Surrogate-model predictions for real and hypothetical materials:

RhPtSn in P6₃/mmc, No. 194; ML-DFT (r2SCAN); imaginary dielectric function ε_2 (interband only) at 1.25 eV: 25.4
Ti11W21C32 in P-6; ML-DFT (r2SCAN); reflectance at the local minimum of the reflection spectrum: 44.3 %
Pd2S2Se in R-3m; ML-r2SCAN+rVV10; worst-axis resistivity scaling figure of merit ρ_0 × λ: 30.0 ×10⁻¹⁶ Ω m²
TiVInPtO7 in P-1; ML-DFT (r2SCAN); magnetization: 0.004 T
Sc₃Ir₅Rh₂ in P4/mbm, No. 127; ML-DFT (r2SCAN); heat of formation with spin-orbit effects included: -0.74 eV per atom
Y₃Cu₈Ni₂Pd₄Pt₃ in Amm2, No. 38; ML-DFT (r2SCAN); worst-axis resistivity scaling figure of merit ρ_0 × λ: 23.9 ×10⁻¹⁶ Ω m²
Zn₃Ni₂Rh₂W in R-3m, No. 166; ML-DFT (r2SCAN); reflectance at 650 nm: 57.7 %
VSI in R3m, No. 160; ML-r2SCAN+rVV10 and HSE06; maximum longitudinal piezoelectric stress coefficient: 0.16 C m⁻²
BaLaAuTeS2 in Cmcm; ML-DFT (r2SCAN); predicted minimum direct band gap: 1.51 eV
I₃W₄Ge₂ in P2/m, No. 10; ML-DFT (r2SCAN); universal anisotropy index A^U: 2.67
Li₂BaNpF₈ in I-4m2, No. 119; ML-DFT (r2SCAN); VB1–VB2 splitting in the spin channel of the VBM: 0.011 eV
CuNi₃O₆ in R3, No. 146; ML-DFT (r2SCAN); phonon free energy F_ph(298 K): 52 meV per atom
BaCaAgZn in F-43m, No. 216; ML-DFT (r2SCAN); density of states at the Fermi level: 0.86 per eV per atom
α2-Ti₃Al(0001)/orthorhombic Sb₂S₃(100) interface; ML-r2SCAN+rVV10; minimum interfacial distance: 2.30 Å
Y₂InP in P-6m2, No. 187; ML-DFT (r2SCAN); first (lowest) plasmon energy: 13.3 eV
Cs₂Rb₄Pa₃Cu₆O₂₄ in C2, No. 5; ML-DFT (r2SCAN); energy distance to the next-lowest conduction band with the same spin orientation: 0.07 eV
Ca4BiSbO in I4mm; ML-r2SCAN+rVV10; specific heat capacity at constant volume c_V (T = 298 K): 0.319 J g⁻¹ K⁻¹
Na₇CoO₄ in Cccm, No. 66; ML-r2SCAN shifted to the HSE06 gap; RI at 589 nm: 1.88
InGaAs₂(110) covered by Nb₄N₅; ML-r2SCAN with HSE06 band edges (remark: this method failed a lab check); Schottky barrier Φ_p: 0.58 eV
BaLaAlV₂Cu₂Ir in R3m, No. 160; ML-DFT (r2SCAN); abs. cross section per particle volume (small sphere in water, 400–700 nm): 17.1 μm²/μm³
CaSc2S4 in P2/m; ML-r2SCAN+rVV10; widest phononic band gap: 0 cm-1
SrBiMnFeS₆ in Pc, No. 7; ML-r2SCAN+U; magnetic transition temperature from mean-field theory (MFT): 211 K
Sc₄InTe₂ in Cmcm, No. 63; ML-DFT (r2SCAN); elastic modulus c66: 55.6 GPa
Pt₅Mg₂ in P4/mmm, No. 123; ML-DFT (r2SCAN); elastic modulus c66: 97.6 GPa
Ca₃LaMnCrO₈ in Amm2, No. 38, at T = 300 K; ML-r2SCAN+U; volumetric heat capacity at constant volume: 2.72 MJ/(m³ K)
ThGa₂ in P6/mmm, No. 191; ML-DFT (r2SCAN); v_l: 4.53 km s⁻¹
NdBi₁₅O₂₄ in Pm, No. 6; ML-DFT (r2SCAN); energy spacing of the two uppermost valence bands: 0.024 eV
cubic ZnS(110)/tetragonal LuVO₄(100) interface; ML-r2SCAN+rVV10; minimum interfacial distance: 2.06 Å
Mg₄La₃Al in P4/mmm, No. 123; ML-DFT (r2SCAN); reflectance at 633 nm: 64.9 %
Gd₃(AlO₃)Se₃ in P-1, No. 2; ML-DFT (r2SCAN); pressure coefficient of the band gap dE_g/dP: -2 meV/GPa
CaPt₂AuB in P4mm, No. 99; ML-DFT (r2SCAN); imaginary dielectric function ε_2 (interband only) at 2 eV: 24.1
Zr₂CrPtN in P4/mmm, No. 123; ML-DFT (r2SCAN); spin polarization P at the Fermi energy: 0 %